Properties predicted by machine learning for real and hypothetical materials

formula; space group; case; method; remark; result
CoV2O6; Amm2; (100) surface, from the bulk band edges; ML-HSE06; -; ionization potential (IP) 8.6 eV
CuZn(110)/1L BiOBr junction; -; -; ML-r²SCAN+rVV10 with HSE06 band edges; this method failed a lab check; barrier height Φ_Bn -0.2 eV
Zn0.3125Cd0.6875Se/In0.5Al0.5As on InP(110); -; -; ML-HSE06 + spin-orbit coupling; this method failed a lab check; CBO (In0.5Al0.5As relative to Zn0.3125Cd0.6875Se) 0.5 eV
CsCl-type PrMg(100)/orthorhombic Ba5Sb4(100); -; -; ML-r²SCAN+rVV10 with HSE06 band edges; "this method failed a lab check; 4f levels left out"; barrier height Φ_Bn 0.1 eV
Ag2Al2Se3S; C2, monoclinic; -; ML-r2SCAN; -; α_V/3 at 300 K 6 ppm/K
MoSn(PO4)2; P21/m; -; ML-r²SCAN+U; without LO-TO splitting; highest optical phonon frequency at Γ 1238 cm⁻¹
Ni3Cu5; R-3m; -; ML-revTPSS; -; predicted bandgap 0.0 eV
Li3Cr3Ag2PbO12; P21/m, monoclinic; -; ML-r²SCAN+rVV10; -; hole mass 7 m_e